Values estimated by a neural network:

Crystal  Space group  Method  ΔE(VB1–VB2) [eV]
Sn2I2O7  C2/m  ML-r²SCAN  0.498
LiMg4Ru2H13  P63/mmc  ML-r²SCAN  0.000
ordered KAl1.5In3.5SiAs6  P63mc, hexagonal  ML-r²SCAN+rVV10  0.005
Ca3BN3  P21/c, monoclinic  ML-r²SCAN  0.002
Sr3H5At  P3221, trigonal  ML-r²SCAN  0.407
NaCa4Ga3N6  Im-3m  ML-r²SCAN  0.000
KNa4YO4  P21/c, monoclinic  ML-r²SCAN  0.000
Rb2Ga2As2O7  P-3m1, trigonal  ML-r²SCAN  0.005
Bi2MgF12  P-1  ML-r²SCAN+rVV10  0.000
LiAcSeS  R3m, rhombohedral  ML-r²SCAN+rVV10  0.026
C10H11CaNO8  P-1, triclinic  ML-r²SCAN+rVV10  0.061
LiSr4B3N6  Im-3m, cubic  ML-r²SCAN  0.003